Compound, Space group, System, Theory, Electron band mass [m_0]
C9H20Cl5Sn, I-4, -, ML-r2SCAN+rVV10, 2.10
C22F14, C2/m, -, ML-r2SCAN+rVV10, 2.45
AlCu3FeO6, R-3, carriers: electrons, "ML-HSE06 with spin-orbit coupling where it matters, over all directions", 5.0
NiInPuO6, P-31c, -, ML-r2SCAN+U, 9.3